Surrogate-model predictions

formula, method, W_sep [J/m^2]
P-3m1 Li2CeP2(0001) on R-3m KLaTe2(0001), ML-r2SCAN+rVV10, 0.24